Approximate values: calculated results with some random noise added.

If approximate HSE06 is used for C_{Al}–Ti_{Al} in sapphire (aluminum oxide) (remark: C_Al–Ti_Al(0) has rearranged away from the named sites), the resulting E_bind (energy released on pairing) for neutral pair from neutral constituents is about 0.98 eV.
The E_bind (energy released on pairing) for neutral pair from neutral constituents for Ge_{Ga}–V_{Ga} in hexagonal gallium(III) nitride, according to approximate HSE06, is about 2.72 eV.
Approximate HSE06 E_bind (energy released on pairing) for neutral pair from neutral constituents for C on O's site next to Ti on Al's site in α-Al2O3 (R-3c): 2.0 eV.
Density functional theory with approximate HSE06 puts the E_bind (energy released on pairing) for neutral pair from neutral constituents for C on O's site next to Ta on Zr's site in monoclinic ZrO2 (P21/c) at 2.7 eV.
For reference, the approximate HSE06 E_bind (energy released on pairing) for neutral pair from neutral constituents for Ta_{W}–H_{i} in 2H-tungsten diselenide (P63/mmc) is about 2.17 eV.
The approximate HSE06 prediction for the E_bind (energy released on pairing) for neutral pair from neutral constituents of B_{Si}–Ni_{i} in diamond cubic silicon is about 0.50 eV.
For the E_bind (energy released on pairing) for neutral pair from neutral constituents of Ga on Zn's site next to Si on Ga's site in InGaZnO4 (P2/m, an ordered alloy), approximate HSE06 yields -0.2 eV.
The predicted E_bind (energy released on pairing) for neutral pair from neutral constituents for Cl_{Se}–Mo_{W} in 2H-tungsten diselenide (P63/mmc), using approximate HSE06, is 0.4 eV.
The approximate HSE06 prediction for the E_bind (energy released on pairing) for neutral pair from neutral constituents of Zr on Y's site next to interstitial O in cubic Y2O3 (Ia-3) is 2.89 eV.
Here the E_bind (energy released on pairing) for neutral pair from neutral constituents for Al_{Sn}–N_{O} in tetragonal rutile stannic oxide (remark: the host may rearrange around Al_Sn–N_O(0)) is given by approximate HSE06 as about 0.62 eV.
Next is As on Si's site next to interstitial O in 4H-SiC (P63mc), where approximate HSE06 puts the E_bind (energy released on pairing) for neutral pair from neutral constituents at 0.0 eV.
Checked the approximate HSE06 E_bind (energy released on pairing) for neutral pair from neutral constituents for B on Si's site next to interstitial H in Si2N2O (Cmc21) and got about 4.9 eV.
